Surrogate-model predictions

a Mo (111) [Im-3m]/ScN (100) [Fm-3m] stack was studied in estimated r2SCAN+rVV10 (remark: this method failed a lab check: work of separation), where its separation work equals 2.2 J/m^2.
Within estimated r2SCAN+rVV10, a Hf (0001) [P63/mmc]/MgSiAs2 (110) [I-42d] stack (remark: this method failed a lab check: work of separation) is found to have a separation work of 2.64 J/m^2.
Within estimated r2SCAN+rVV10, I4/mcm Cr5B3(112) on R-3m Bi2Te2Se(0001) (remark: this method failed a lab check: work of separation) is found to have a separation work of 2.47 J/m^2.
an InSb (100) [F-43m]/CaSe (100) [Fm-3m] stack was studied in estimated r2SCAN+rVV10, where its separation work equals 0.37 J/m^2.